Surrogate-model predictions

| Crystal | Theory | Remark | Ideal work of separation [J/m2] |
|---|---|---|---|
| Bi(0001) (R-3m)/ErAs(100) (Fm-3m) | ML-r2SCAN+rVV10 | - | 0.52 |
| CoSn(0001) (P6/mmm)/Mo$_2$C(010) (Pbcn) | ML-r2SCAN+rVV10 | - | 4.56 |
| Fm-3m Pt(100) on P63/mmc CuScO2(11-20) | ML-r2SCAN+rVV10 | this method failed a lab check: work of separation | 1.71 |
| ZnSe$_2$(110) (Pa-3)/RuTe$_2$(110) (Pa-3) | ML-r2SCAN+rVV10 | - | 1.09 |
| P21/m ZrSe3(001) on Fm-3m Li3Sb(110) | ML-r2SCAN+rVV10 | - | 0.64 |
| Cr$_3$C(010) (Pnma)/Sr(10-11) (P6$_3$/mmc) | ML-r2SCAN+rVV10 | - | 2.3 |
| W(100) (Im-3m)/Rh$_2$P(100) (Fm-3m) | ML-r2SCAN+rVV10 | - | 5.73 |
| SrCl$_2$(110) (Fm-3m)/SrTiO$_3$(110) (Pm-3m) | ML-r2SCAN+rVV10 | - | 0.61 |